Estimates only: a machine-learned model predicted what each named method would give, and no value below is a calculation or measurement. Some random noise has been added.

Based on ML-predicted r2SCAN, the relaxed work of separation (cost per unit area of detaching the film, with the impurity on the more favourable face) for the Rh(001)/La2O3(0001) stack with 8.4 atoms/nm² of hydrogen between the layers (remark: not checked against measurements) is estimated at about 0.6 J/m2.
Note that the ML-predicted HSE06 binding energy for neutral pair from neutral constituents (positive = bound) for the tantalum–magnesium complex (Ta_Si–Mg_Ge) in zinc-blende Si0.5Ge0.5 (an ordered alloy) is about 2.8 eV.
For reference, the ML-predicted r2SCAN relaxed separation energy per unit area for an interface holding an amount of boron equivalent to 0.25 ML between Al(001) and C49-structured TiSi2(001) (remark: not checked against measurements) is 1.9 J/m2.
For S on O's site next to interstitial W in HfO2 (Pca21), ML-predicted HSE06 gives the binding energy E_b (energy released on pairing) for neutral defects as 0.7 eV.
Evaluating the complex binding energy (isolated defects minus complex) for neutral pair from neutral constituents for the gold-tungsten pair (Au_i–W_Si) in zinc-blende SiGe (F-43m, an ordered alloy) with ML-predicted HSE06 gives 2.7 eV.
For reference, the ML-predicted r²SCAN+rVV10 relaxed work of adhesion for Ir(111) deposited over 9.9 atoms/nm² of sulfur on baddeleyite-structured ZrO2(001) (remark: this method failed a lab check: a work of adhesion's change between two substrates) is about 0.3 J/m2.
Note that the ML-predicted r2SCAN best-site segregation energy for one hafnium atom in an interstitial position sitting between the Au film and the Ge(001) surface (remark: an idealized interface) is about -4.4 eV.
For a defect pair of a substitutional Sn dopant and Cu in an interstitial position (Sn$_{\mathrm{Ge}}$–Cu$_{\mathrm{i}}$) in Ge, the ML-predicted HSE06 complex binding energy (neutral pair from neutral constituents, isolated defects minus complex) is 0.1 eV.
If you need the E<sub>bind</sub> (neutral defects, > 0 is attractive) for a H-for-O substitution paired with a native Hf interstitial in hafnon (hafnium orthosilicate), ML-predicted HSE06 gives about 2.11 eV.
